Properties predicted by machine learning for known or invented materials (not simulated directly).

According to ML-r²SCAN + SOC, PbK2Te3O12 (R-3m, rhombohedral) has a spin-splitting coefficient α_CB of 0.0000 eV Å. According to ML-r²SCAN + SOC, PaCa2Rb3S6 (C2/m, monoclinic) has a spin-splitting coefficient α_CB of 0.0000 eV Å. At the ML-r²SCAN + SOC level, ThAl2SrO6 (P1, triclinic) shows a spin-splitting coefficient α_CB of 0.0897 eV Å. According to ML-r²SCAN + SOC, HfCdCuAsO2 (P21, monoclinic) has a spin-splitting coefficient α_CB of 0.1370 eV Å. At the ML-r²SCAN + SOC level, K2W(NO2)4Cl2 (P21/c) shows a spin-splitting coefficient α_CB of 0.0000 eV Å. At the ML-r²SCAN + SOC level, ZnAsO2F (P21/m) shows a spin-splitting coefficient α_CB of 0.0000 eV Å. At the ML-r²SCAN + SOC level, Na3PO4 (I-42m, tetragonal) shows a spin-splitting coefficient α_CB of 0.0334 eV Å. At the ML-r²SCAN + SOC level, BaSeF (Cmce) shows a spin-splitting coefficient α_CB of 0.0000 eV Å. According to ML-r²SCAN + SOC, AuLi9F13 (Cc, monoclinic) has a spin-splitting coefficient α_CB of 0.0677 eV Å. According to ML-r²SCAN + SOC, Pb2CaS3 (I4/mmm, tetragonal) has a spin-splitting coefficient α_CB of 0.0000 eV Å. At the ML-r²SCAN + SOC level, CuInI2 (C2/m) shows a spin-splitting coefficient α_CB of 0.0000 eV Å. At the ML-r²SCAN + SOC level, K4H8Se3SI4 (P1, triclinic) shows a spin-splitting coefficient α_CB of 0.1090 eV Å. According to ML-r²SCAN + SOC, Ca4AsPO9 (P1) has a spin-splitting coefficient α_CB of 0.0427 eV Å. According to ML-r²SCAN + SOC, Hg3P6O6N8 (P-3) has a spin-splitting coefficient α_CB of 0.0000 eV Å. According to ML-r²SCAN + SOC, PaK3Te8 (I-42m, tetragonal) has a spin-splitting coefficient α_CB of 0.2285 eV Å. At the ML-r²SCAN + SOC level, BaSeHBr (C2/m, monoclinic) shows a spin-splitting coefficient α_CB of 0.0000 eV Å. According to ML-r²SCAN + SOC, BaAg3S2 (C2/m) has a spin-splitting coefficient α_CB of 0.0000 eV Å. At the ML-r²SCAN + SOC level, ZrSc3Li3S8 (R-3m, rhombohedral) shows a spin-splitting coefficient α_CB of 0.0000 eV Å. According to ML-r²SCAN + SOC, Al11O15N (P1, triclinic) has a spin-splitting coefficient α_CB of 0.0132 eV Å. At the ML-r²SCAN + SOC level, NaFrBr2 (P4/mmm, tetragonal) shows a spin-splitting coefficient α_CB of 0.0000 eV Å. At the ML-r²SCAN + SOC level, HgPb2S2I2 (C2/m, monoclinic) shows a spin-splitting coefficient α_CB of 0.0000 eV Å. According to ML-r²SCAN + SOC, YTlPtS3 (Pnma) has a spin-splitting coefficient α_CB of 0.0000 eV Å. According to ML-r²SCAN + SOC, Si3PCl6O3F3 (C2, monoclinic) has a spin-splitting coefficient α_CB of 0.0632 eV Å. According to ML-r²SCAN + SOC, Dy10H6N8 (P21212, orthorhombic) has a spin-splitting coefficient α_CB of 0.1007 eV Å. According to ML-r²SCAN + SOC, NaKTa2O6 (C2/c, monoclinic) has a spin-splitting coefficient α_CB of 0.0000 eV Å. At the ML-r²SCAN + SOC level, Cs2SF4 (I4/mmm) shows a spin-splitting coefficient α_CB of 0.0000 eV Å. According to ML-r²SCAN + SOC, SrCa5Se6 (C2/m) has a spin-splitting coefficient α_CB of 0.0000 eV Å. According to ML-r²SCAN + SOC, B16H17BrN2O3 (P-1) has a spin-splitting coefficient α_CB of 0.0000 eV Å. According to ML-r²SCAN + SOC, TaSrKS4 (P21/m, monoclinic) has a spin-splitting coefficient α_CB of 0.0000 eV Å. According to ML-r²SCAN + SOC, YBS3 (P21/c, monoclinic) has a spin-splitting coefficient α_CB of 0.0000 eV Å. At the ML-r²SCAN + SOC level, ScBiSr2Se5 (Cmc21, orthorhombic) shows a spin-splitting coefficient α_CB of 0.3641 eV Å. At the ML-r²SCAN + SOC level, SnBrF (Pnma) shows a spin-splitting coefficient α_CB of 0.0000 eV Å.